Properties predicted by machine learning for materials that may not exist (not first-principles results)

1. RbTiSeS2 [P-1]: ML-r²SCAN+rVV10 average electron effective mass 1.8 m_0
2. cubic SrPd<sub>2</sub>(100) contact to orthorhombic Ca<sub>2</sub>Si(100): ML-r²SCAN+rVV10 with HSE06 band edges (remark: this method failed a lab check) E<sub>c</sub> − E<sub>F</sub> at the interface 0.4 eV
3. Hg<sub>0.125</sub>Zn<sub>0.6875</sub>Cd<sub>0.1875</sub>S<sub>0.3125</sub>Se<sub>0.6875</sub>/In<sub>0.375</sub>Al<sub>0.4375</sub>Ga<sub>0.1875</sub>P (substrate: GaAs(001)): ML-HSE06 + SOC (remark: this method failed a lab check) valence band discontinuity ΔE<sub>v</sub> (positive if higher in Hg<sub>0.125</sub>Zn<sub>0.6875</sub>Cd<sub>0.1875</sub>S<sub>0.3125</sub>Se<sub>0.6875</sub>) -0.2 eV
4. GaAs/Al0.75Ga0.25As0.625P0.375 on In0.6875Al0.3125P(110): ML-HSE06 + SOC (remark: this method failed a lab check) valence band discontinuity ΔE<sub>v</sub> (positive if higher in GaAs) 0.5 eV
5. MgCdZn2Te4 [I-42m], Co on Mg's site, in the growth that favours it most: ML-r²SCAN+rVV10 with HSE06 band edges (remark: further charges may be stable) ΔH<sub>f</sub> (E<sub>F</sub> = E<sub>VBM</sub> + E<sub>g</sub>/2) 0.4 eV
6. PdSn<sub>3</sub> on a diamond(111) substrate: ML-r²SCAN interfacial energy 3.6 J m-2
7. (0 0 1)-oriented CuAg<sub>4</sub>TeSe<sub>6</sub> surface [P2<sub>1</sub>/m, No. 11]: an ML model of the study of adsorption in HSE06+D4 (starting from r²SCAN's structures) HSE06+D4 adsorption energy of fluorine 0.7 eV
8. La4Y3Au [P4/mmm]: ML-r²SCAN Drude plasma frequency calculated with r2SCAN 2.9 eV
9. LuAlGaMoO<sub>6</sub> [C2/c, No. 15]: ML-r²SCAN+U bulk elastic modulus 189 GPa
10. monolayer PtS2 on Fe(100): ML-r²SCAN+rVV10 with HSE06 band edges (remark: this method failed a lab check) E<sub>c</sub> − E<sub>F</sub> at the interface 1.5 eV
11. (11-20)-oriented YLaZr<sub>2</sub>N<sub>4</sub> surface [R3m, No. 160]: ML-RPBE E<sub>ads</sub>(H) from RPBE -0.5 eV
12. Co<sub>41</sub>Fe<sub>40</sub>P<sub>19</sub> metallic glass: ML-r²SCAN (remark: a learned potential made the glass) material density 7.6 g/cm^3
13. Sr<sub>5</sub>MnO<sub>6</sub> [Pca2<sub>1</sub>, No. 29]: ML-r²SCAN enthalpy of formation -2.8 eV/atom
14. (1 1 4)-oriented MgPdW<sub>2</sub>O<sub>8</sub> surface [P4<sub>2</sub>/m, No. 84]: ML-r²SCAN ionization energy 7.0 eV
15. interface between Sr(111) and LaPO<sub>4</sub>(001) (monazite structure): ML-r²SCAN+rVV10 (remark: this method failed a lab check) W<sub>sep</sub> 0.8 J m-2
16. InAsSb (Sb content 12.5%)/InPSb (Sb content 18.75%) (substrate: In<sub>0.75</sub>Al<sub>0.25</sub>As(001)): ML-HSE06 + SOC (remark: this method failed a lab check) conduction band discontinuity ΔE<sub>c</sub> (positive if higher in InP<sub>0.8125</sub>Sb<sub>0.1875</sub>) 0.4 eV